According to ML-r2SCAN, PdP₂O₆ in Pmna, #53 has a highest polar longitudinal frequency of 1290 cm-1.
According to ML-r2SCAN+rVV10 and r2SCAN, MgGa₂Te₂Se₂ in C2, #5 has a highest polar longitudinal frequency of 302 cm-1.